Output of a DFT surrogate:

With ML-DFT (r2SCAN), we obtain for RhNb₂C (space group P6₃/mmc, No. 194) an interband contribution to ε_2 at 2 eV of 26.3.